Learned estimates of DFT results for possibly hypothetical materials (not first-principles results).

* Li4BeP2 (space group Cc): ML-r²SCAN+rVV10 magnetic moment per atom 0.000 μB per atom
* AuScTe (space group P4/nmm, #129): ML-DFT-r2SCAN E_coh 4.10 eV atom⁻¹
* CsInW₂O₈ (space group P-3m1, #164): ML-r²SCAN shifted to the HSE06 gap Abbe coefficient 41.5
* SrLi₂TiS₄ (space group I222, #23): ML-DFT-r2SCAN hole polaron coupling constant (Froehlich alpha) 2.05